Surrogate-model predictions for possibly hypothetical materials (not calculations).

BaO₂(110) with a Ni₂B(211) overlayer, coincidence cell 2 was studied in ML-r2SCAN+rVV10 (remark: this method failed a lab check), where its interfacial work of separation equals 1.53 J m-2.
Within ML-r2SCAN+rVV10, Ba₂ZrS₄(001) with a cubic ZnS(100) overlayer (remark: this method failed a lab check) is found to have an interfacial work of separation of 0.77 J m-2.
Within ML-r2SCAN+rVV10, cubic CdSe(110) with a LaMg(111) overlayer (remark: this method failed a lab check) is found to have an interfacial work of separation of 2.00 J m-2.
Within ML-r2SCAN+rVV10, monoclinic MoTe₂(001) with a Nb₃Sn(110) overlayer (remark: this method failed a lab check) is found to have an interfacial work of separation of 2.20 J m-2.
Within ML-r2SCAN+rVV10, LaTaO₄(001) with a La₂Si₂O₇(011) overlayer (remark: this method failed a lab check) is found to have an interfacial work of separation of 1.49 J m-2.
Within ML-r2SCAN+rVV10, Co₂FeSi(111) with a WC(101̄0) overlayer (remark: this method failed a lab check) is found to have an interfacial work of separation of 4.93 J m-2.
InF₃(011̄2) with a Bi(011̄5) overlayer was studied in ML-r2SCAN+rVV10 (remark: this method failed a lab check), where its interfacial work of separation equals 0.39 J m-2.
Within ML-r2SCAN+rVV10, In₂S₃(001) with a cubic HfO₂(110) overlayer (remark: this method failed a lab check) is found to have an interfacial work of separation of 1.05 J m-2.